# Estimates from a network trained on simulations (not first-principles results)

compound	symmetry	functional	remark	result
InAs₀.₇₅P₀.₀₆₂₅Sb₀.₁₈₇₅/Al₀.₂₅In₀.₇₅P, strained to AlAs₀.₉₃₇₅P₀.₀₆₂₅ (001)	-	ML-HSE06+SOC	this method failed a lab check	hole barrier from the first layer into the second 1.1 eV
HgFrPo (001) surface	Immm, orthorhombic	ML-r2SCAN+rVV10	-	ionization energy 2.8 eV
78.9SiO₂-15.8MgO-5.3Y₂O₃ glass (mol%)	-	ML-DFT (r2SCAN)	a learned potential made the glass	estimated gap with tail states 4.6 eV
amorphous HfO₂ with an AlSn overlayer, with 7 O/nm² at the interface	-	ML-DFT (r2SCAN)	a learned potential made the glass; this method failed a lab check	effective work function 3.8 eV